# A fitted model's guesses (not calculations)

## RbKCdCl4 (I4mm)
ML-r2SCAN+rVV10 results
conduction-band effective mass: 0.51 m_0

## RbBa₇Ir₁₂O₃₆(O₂) (#1)
ML-r2SCAN meta-GGA results
formation enthalpy: -1.47 eV atom⁻¹

## SrCuSbOSe₂ (#11), Mg_Cu, in the growth that favours it most
ML-r2SCAN with HSE06 band edges results
remark: further charges may be stable
formation energy ΔEf with the Fermi level at the center of the bandgap: 1.88 eV

## amorphous SiO2/HfO2 with an oxide layer of 75% Yb and 25% Li
ML-r2SCAN meta-GGA results
remark: a learned potential made the glass; this method failed a lab check; the HfO2 is largely crystalline
threshold-voltage change (ΔVTH): -0.505 V

## KSbP₂O₇ (#5)
ML-HSE06, on the structure from r2SCAN results
high-frequency dielectric constant (HSE06): 2.83

## RhAuSn2 (P-3m1)
ML-DFT-LDA results
formation enthalpy: -0.34 eV atom⁻¹

## Cd(0001) on YF3(001) (β-YF3 structure)
ML-r2SCAN+rVV10 with HSE06 band edges results
electron barrier height: 4.01 eV

## ZrPt₅Sb(114) surface (#123)
ML-r2SCAN meta-GGA results
E_vac − EF: 4.96 eV

## AsScO₂(O₂) (#8)
ML-r2SCAN meta-GGA results
static dielectric constant κ: 10.5

## DyAgSe₂(110) surface (#109)
ML-r2SCAN meta-GGA results
energy of hydrogen adsorption with the regularized-restored SCAN (r²SCAN) functional: 1.08 eV

## NdLaGaAlO₆ (#2)
ML-HSE06 hybrid DFT results
remark: 4f levels left out
estimated electronic band gap: 6.26 eV

## Si₂CN₄(100)/MoSe₂(0001) interface
ML-r2SCAN+rVV10 with HSE06 band edges results
hole barrier from the film into the substrate: -1.86 eV

## Tm(310) surface (#141)
ML-r2SCAN+rVV10 results
E_vac − EF: 3.21 eV

## Pb₂Ta₂O₇ (#227)
ML-r2SCAN+U and HSE06 results
electronic dielectric constant: 5.75

## Ru₄Cu₂N (#12)
ML-r2SCAN meta-GGA results
bulk modulus K: 262 GPa

## NiRh₂Pd₂ (#164)
ML-r2SCAN meta-GGA results
estimated electronic band gap: 0.00 eV